ML-r²SCAN with HSE06's shift gives amorphous Se65Hf18Y17 oxide (remark: a learned potential made the glass; this method failed a lab check) a predicted Tauc-plot optical bandgap of 4.73 eV.